Formula	Symmetry	Functional	Electron density of states mass [m_e]
CsVBr6	C2/m	ML-r2SCAN+rVV10	3.1
SrCaTi2O6	Cmcm	ML-r²SCAN	1.52
PrMg4H11	P21	ML-r²SCAN	1.24
C8H20F6N4O6PRh2	P-1	ML-r2SCAN+rVV10	12.1
BaCa2Te2Pb2O3	Fddd	ML-r2SCAN+rVV10	0.68
KTa5O13	P21	ML-r2SCAN+U	3.5
BaCaMgSb2	Cmc21	ML-r2SCAN+rVV10	0.39
C10H20I8S4	P-1	ML-r2SCAN+rVV10	5.2
Rb2ZnSeSO6	C2/c	ML-r²SCAN	2.37
Cs2Ag2ThSe4	C2/m	ML-r2SCAN+rVV10	0.84
Ba2CaLu2MnCoF16	P-1	ML-r2SCAN+U	22.0
Ti2SiSe6	C2/c	ML-r2SCAN+rVV10	2.66
SbTeI (antimony telluroiodide)	Pnma	ML-r2SCAN+rVV10	0.62
Sr4Mg4TeSe5S2	R-3m	ML-r²SCAN	0.61
Rb3KMg2Cl8	P-3m1	ML-r2SCAN+rVV10	0.46
BaSnOTe	Pnma	ML-r2SCAN+rVV10	0.92